Rough figures, taken from calculations and perturbed at random.

As for the molybdenum–vacancy pair moving on the tantalum sublattice in Ta (#229, bcc), the 3D migration energy barrier Em with approximate r²SCAN comes out at about 1.7 eV.
Next is Br_i at the Si0.5Ge0.5/Si(110) heterointerface (2D concentration of 1.19×10¹⁴ atoms per cm²) (remark: another sort of site lies lower; the alloy is an ordered stand-in), where approximate HSE06 puts the segregation energy from bulk Si0.5Ge0.5 at 0.1 eV.
The approximate r2SCAN+rVV10 with HSE06 band edges VBO (MoSe2 relative to SnF3) for MoSe2(0001) grown on SnF3(110) is about 3.0 eV.
For a system consisting of Mg on Si's site next to P on Si's site in 4H-SiC (P63mc), the approximate HSE06 E_bind (> 0 is attractive) for Fermi level in the middle of the gap is 1.20 eV.
Next is Tl in place of Ge or Si at the interface of Si0.5Ge0.5 on Si(001) (1.69×10¹⁴ per cm²) (remark: the alloy is an ordered stand-in), where approximate r²SCAN puts the substitutional impurity energy in the bulk of the silicon, referenced to the principal interfacial site at 0.3 eV.
With approximate r2SCAN+rVV10 with HSE06 band edges, the CBO (Si relative to SnF3) for Si(100) grown on SnF3(100) is 0.06 eV.
System: a scandium-on-silicon substitution complexed with a vanadium-on-silicon substitution in 4H-SiC (#186); functional: approximate r²SCAN; energy of the lowest-lying structure found with net charge 0 and pair distance 4.36 Å, referenced to the closest pair: about 0.3 eV.
Using approximate r²SCAN, we find that the metastable (3+/2+) charge transition level above the VBM for C on O's site next to S on O's site in monoclinic HfO2 (P21/c) (remark: a level of C_O–S_O may be missing) is about 1.42 eV.
According to approximate r²SCAN, the Eb (solute–vacancy, positive = attractive) for the silicon–vacancy pair moving on the molybdenum sublattice in Mo (#229, bcc) equals 0.19 eV.
Note on an aluminum-on-zirconium substitution complexed with a strontium-on-hafnium substitution (AlZr–SrHf) in HfZrO4 (#7, long-range-ordered alloy) (remark: the host may rearrange around Al_Zr–Sr_Hf(0)): E_bind (> 0 is attractive) for neutral defects with approximate HSE06 is about 1.30 eV.
The approximate HSE06 data give the 3D migration energy barrier Em for Cu migration by the interstitial mechanism in Y3Al5O12 (Ia-3d, garnet, charge +1) as 0.33 eV.
For Li_i at the Si0.5Ge0.5/Ge(001) heterointerface (2D concentration of 1.55×10¹⁴ atoms per cm²) (remark: the alloy is an ordered stand-in), the approximate HSE06 segregation energy relative to bulk germanium is about 0.0 eV.
If approximate HSE06 is used for a boron-on-magnesium substitution complexed with a scandium-on-magnesium substitution (BMg–ScMg) in periclase (MgO), the resulting (0/-) charge transition level below the CBM is about 0.4 eV.
